Machine-learning estimates, not calculations

the Pb(111)/Pt-ended PtCoO₂(0001) (delafossite type) interface was studied in estimated r2SCAN+rVV10 (remark: this method has passed no lab check, and failed one on pairs that react), where its work of separation equals 3.54 J/m².

P-3m1 Zr5Te6(11-20) on Pbcn V2C(110) was studied in estimated r2SCAN+rVV10, where its work of separation equals 2.99 J/m².